TiGa2Sn2 (space group Immm)
functional: ML-r2SCAN meta-GGA
rigidity modulus: 34.1 GPa

As8La13O2S2Se (space group P-4m2)
functional: ML-r2SCAN+rVV10
rigidity modulus: 43.4 GPa

LiMgNbO4 (space group P4_122)
functional: ML-r2SCAN+U
rigidity modulus: 57 GPa

Hg2Sn2Sr (space group C2/m)
functional: ML-r2SCAN meta-GGA
rigidity modulus: 16.2 GPa

As6Li2O20SSc2 (space group C2)
functional: ML-r2SCAN meta-GGA
rigidity modulus: 35.0 GPa

CdPdSm (space group P-62m)
functional: ML-r2SCAN meta-GGA
rigidity modulus: 25.4 GPa

AlCoHfIr (space group F-43m)
functional: ML-r2SCAN meta-GGA
rigidity modulus: 95 GPa

CsSe3TmZn (space group Cmcm)
functional: ML-r2SCAN+rVV10
rigidity modulus: 20.1 GPa

O6RaTa2 (space group Cmcm)
functional: ML-r2SCAN meta-GGA
rigidity modulus: 70 GPa

AgGaAl (space group F-43m)
functional: ML-r2SCAN meta-GGA
rigidity modulus: 18.7 GPa

Ca3O6Te (space group R-3)
functional: ML-r2SCAN+rVV10
rigidity modulus: 52 GPa

Hf5V5N13 (space group P3m1)
functional: ML-r2SCAN meta-GGA
rigidity modulus: 136 GPa

Co10Ga2Mg3Y5 (space group P-62m)
functional: ML-r2SCAN meta-GGA
rigidity modulus: 39.3 GPa

NiAsPt2S (space group Pm-3m)
functional: ML-r2SCAN meta-GGA
rigidity modulus: 19.0 GPa

Pa2Ru4MgSn (space group P-4m2)
functional: ML-r2SCAN meta-GGA
rigidity modulus: 53 GPa

CoNb2Pt (space group R32)
functional: ML-r2SCAN meta-GGA
rigidity modulus: 77 GPa

F8HfLi2Sr (space group Pmmm)
functional: ML-r2SCAN meta-GGA
rigidity modulus: 34.3 GPa

In2O (space group Cmcm)
functional: ML-r2SCAN+D4
rigidity modulus: 18.8 GPa

C24H24N10O8Zn (space group P-1)
functional: ML-r2SCAN+rVV10
rigidity modulus: 7.6 GPa

CuO5Y3 (space group Pbam)
functional: ML-r2SCAN meta-GGA
rigidity modulus: 45.6 GPa

NiIrTaTe2 (space group Pnma)
functional: ML-r2SCAN+rVV10
rigidity modulus: 28.2 GPa

Ta2Pd2GaSb (space group P-4m2)
functional: ML-r2SCAN+rVV10
rigidity modulus: 59 GPa

Bi2C (space group P-6)
functional: ML-r2SCAN meta-GGA
rigidity modulus: 13.1 GPa

InIrPd2Sn4 (space group P2/m)
functional: ML-r2SCAN meta-GGA
rigidity modulus: 35.0 GPa

Nb3O10Rb2Sr2 (space group I4/mmm)
functional: ML-r2SCAN+rVV10
rigidity modulus: 58 GPa

BCaNRu (space group P4/nmm)
functional: ML-r2SCAN meta-GGA
rigidity modulus: 71 GPa

TeY2 (space group I4/mmm)
functional: ML-DFT (PBEsol)
rigidity modulus: 34.3 GPa

CoMgP (space group P4/nmm)
functional: ML-r2SCAN meta-GGA
rigidity modulus: 74 GPa

Ag4Ga3SnV8 (space group Pm-3m)
functional: ML-r2SCAN meta-GGA
rigidity modulus: 50 GPa

AlBaPd2 (space group Pmmn)
functional: ML-r2SCAN meta-GGA
rigidity modulus: 19.7 GPa

In2Mg3Pd3Sb (space group Imm2)
functional: ML-DFT (PBEsol)
rigidity modulus: 29.9 GPa

Al3PdSc3Si2 (space group Cmmm)
functional: ML-r2SCAN meta-GGA
rigidity modulus: 75 GPa